Surrogate-model predictions for real and hypothetical materials

Within ML-r2SCAN, C and Si on each other's sites in Si37C35 (P3m1) (charge: 0) is found to have a formation energy of a close antisite pair of 2.24 eV.
Within ML-r2SCAN, a pair of Al_Se and Se_Al antisite defects in dialuminum triselenide (Al$_{2}$Se$_{3}$) (Cc) (charge: 0) is found to have a formation energy of a close antisite pair of 6.13 eV.
A pair of Fe_Sc and Sc_Fe antisite defects in Fe$_{2}$RuSc (Fm-3m) (charge: 0) was studied in ML-r2SCAN, where its formation energy of a close antisite pair equals 0.38 eV.
Within ML-r2SCAN, a pair of Ca_Zn and Zn_Ca antisite defects in CaGeO$_{4}$Zn (Pnma) (charge: 0) is found to have a formation energy of a close antisite pair of 0.79 eV.
A pair of Ta_Na and Na_Ta antisite defects in Na$_{7}$O$_{6}$Ta (R3) (charge: 0) was studied in ML-r2SCAN, where its formation energy of a close antisite pair equals 3.60 eV.
A pair of Te_Tl and Tl_Te antisite defects in Hg$_{6}$TeTl$_{2}$ (Fmmm) (charge: 0) was studied in ML-r2SCAN, where its formation energy of a close antisite pair equals 0.88 eV.
A pair of S_La and La_S antisite defects in K$_{2}$La$_{2}$S$_{6}$U (C2/m) (charge: 0) was studied in ML-r2SCAN, where its formation energy of a close antisite pair equals 5.53 eV.
Zn and Ge on each other's sites in ZnCoGe (F-43m) (charge: 0) was studied in ML-r2SCAN, where its formation energy of a close antisite pair equals 0.21 eV.